Estimates from a network trained on simulations for possibly hypothetical materials (not first-principles results):

Calculations on Al9Ir3Sr2 (space group Cmcm) with ML-DFT (r2SCAN) yield an elastic constant (C11) of 214 GPa.
With ML-DFT (r2SCAN), we obtain for Zr2Mg (space group I4/mmm) an elastic constant (C11) of 131 GPa.
Calculations on Cu3Sn2O6Cl2 (space group C2/m) with ML-r²SCAN+rVV10 yield an elastic constant (C11) of 175 GPa.
With ML-DFT (r2SCAN), we obtain for Mn2ZnGa3 (space group Cmmm) an elastic constant (C11) of 161 GPa.
With ML-r²SCAN+rVV10, we obtain for C5H4CoNO3V (space group P21/c) an elastic constant (C11) of 40 GPa.
With ML-r²SCAN and HSE06, we obtain for BaHgTe2O7 (space group Ama2) an elastic constant (C11) of 160 GPa.
With ML-DFT (r2SCAN), we obtain for AuVTi2N (space group P4/mmm) an elastic constant (C11) of 362 GPa.
With ML-r²SCAN+U, we obtain for CaRh3O13P3 (space group P21/m) an elastic constant (C11) of 214 GPa.
With ML-DFT (r2SCAN), we obtain for Y4Si4Sn3Ir6Pt (space group P2) an elastic constant (C11) of 225 GPa.
Calculations on AsTeO (space group P21) with ML-r²SCAN+rVV10 and r²SCAN yield an elastic constant (C11) of 39 GPa.
Calculations on GaScO3 (space group Pna21) with ML-DFT (r2SCAN) yield an elastic constant (C11) of 301 GPa.
With ML-DFT (r2SCAN), we obtain for Sn4Rh4Ba3 (space group I-43m) an elastic constant (C11) of 123 GPa.